ML-DFT-r2SCAN gives orthorhombic Y₂ScRhGa₃Si₂ (Amm2) a plasma frequency of 2.81 eV. ML-r2SCAN+rVV10 with HSE06 band edges gives Fm-3m NbN(100) on C2/c MgGeO3(110) (remark: this method failed a lab check) an electron barrier of 0.20 eV. ML-DFT-r2SCAN predicts that trigonal RbK₂GdPa₂O₈ (P3̄m1) has a formation energy of -3.21 eV/atom. ML-r2SCAN with HSE06 band edges gives the point defect Ca_Zn in monoclinic Ca₂Zn₃F₁₀ (C2/m) (remark: further charges may be stable) a transition level above valence band (+1/0) of 1.20 eV. ML-r2SCAN+rVV10 gives C9H10BF3N3P (P21) a formation energy of -0.51 eV/atom. ML-DFT-r2SCAN gives the (110) surface of Rh3CdBi4 (Cm) a surface energy of 0.60 J/m2. ML-r2SCAN+D4 gives monoclinic BeGe₂SeI₄ (P2₁) a bulk modulus of 12.6 GPa. ML-r2SCAN+U predicts that Cu2CrH2F8 (C2/m) has a formation energy of -2.07 eV/atom. ML-r2SCAN+rVV10 gives tin-tantalum-silicon-sulfur glass (37 at.% Sn, 30 at.% Ta, 17 at.% Si and 16 at.% S) (remark: a learned potential made the glass) a Young's modulus of 76 GPa. ML-r2SCAN+rVV10 gives Rh(111) on YSi(010) (CrB structure) (remark: this method failed a lab check) a work of separation of 3.70 J/m². ML-r2SCAN+rVV10 predicts that Ce2CdSb4 (P-4m2) has a formation energy of -0.85 eV/atom. ML-DFT-r2SCAN gives a NiZn/a-Al₂O₃ gate stack (remark: a learned potential made the glass) a unrelaxed work of separation of 0.98 J/m².